Properties predicted by machine learning for real and hypothetical materials

cubic silver tetraiodozincate (Fd-3m) by ML-r2SCAN+rVV10 and r2SCAN => integrated intensity of the strongest infrared absorption band 280 km/mol
hexagonal bismuth phosphide (P6_3mc) by ML-DFT (r2SCAN) => integrated intensity of the strongest infrared absorption band 475 km/mol
CuAlF6 (R-3) by ML-r2SCAN+U and HSE06 => integrated intensity of the strongest infrared absorption band 1173 km/mol
monoclinic Cu2SrAs2O8 (P2_1) by ML-r2SCAN and HSE06 => integrated intensity of the strongest infrared absorption band 852 km/mol
RbNaDy2O4 (P63/mmc) by ML-DFT (r2SCAN) => integrated intensity of the strongest infrared absorption band 2619 km/mol
orthorhombic ZrCuKF7 (Cmcm) by ML-DFT (r2SCAN) => integrated intensity of the strongest infrared absorption band 565 km/mol
BaSr2Te3 (P-3m1) by ML-r2SCAN+rVV10 and r2SCAN => integrated intensity of the strongest infrared absorption band 465 km/mol
GaAsS3 (Cmc21) by ML-DFT (r2SCAN) => integrated intensity of the strongest infrared absorption band 806 km/mol
rhombohedral nickel(II) bromide (R-3m) by ML-r2SCAN+U+rVV10 and HSE06 => integrated intensity of the strongest infrared absorption band 218 km/mol
TlGaAl2Cl8 (P-3m1) by ML-r2SCAN+rVV10 and HSE06 => integrated intensity of the strongest infrared absorption band 1088 km/mol
tetragonal FeLi2F4 (P4_2/mnm) by ML-r2SCAN+U and HSE06 => integrated intensity of the strongest infrared absorption band 484 km/mol
CdB4P4S (R3m) by ML-DFT (r2SCAN) => integrated intensity of the strongest infrared absorption band 1155 km/mol
Sr5Y8Ca4O21 (I4/m) by ML-r2SCAN+U and HSE06 => integrated intensity of the strongest infrared absorption band 5762 km/mol
monoclinic ThTe5 (Cm) by ML-r2SCAN+rVV10 and r2SCAN => integrated intensity of the strongest infrared absorption band 334 km/mol
orthorhombic lanthanum fluoride selenide (Pnma) by ML-r2SCAN+rVV10 and r2SCAN => integrated intensity of the strongest infrared absorption band 312 km/mol
monoclinic Ga2As5 (C2/m) by ML-r2SCAN+rVV10 and r2SCAN => integrated intensity of the strongest infrared absorption band 180 km/mol
trigonal FeNb2TiMg2Sb3O18 (P-31c) by ML-r2SCAN+U and PBEsol+U => integrated intensity of the strongest infrared absorption band 6073 km/mol
MgTi2O4 (P1) by ML-DFT (r2SCAN) => integrated intensity of the strongest infrared absorption band 882 km/mol
hexagonal CuLa3GeS7 (P6_3) by ML-DFT (r2SCAN) => integrated intensity of the strongest infrared absorption band 1314 km/mol
monoclinic Li6PS5Na (Cc) by ML-DFT (r2SCAN) => integrated intensity of the strongest infrared absorption band 568 km/mol
orthorhombic Be6SiO8 (Cmc2_1) by ML-DFT (r2SCAN) => integrated intensity of the strongest infrared absorption band 1860 km/mol
SrBVO5 (P3121) by ML-DFT (r2SCAN) => integrated intensity of the strongest infrared absorption band 2289 km/mol
tetragonal WGaBa2O6 (I4/mmm) by ML-r2SCAN+U and HSE06 => integrated intensity of the strongest infrared absorption band 3397 km/mol
hexagonal CrMnY3Se7 (P6_3) by ML-r2SCAN and HSE06 => integrated intensity of the strongest infrared absorption band 809 km/mol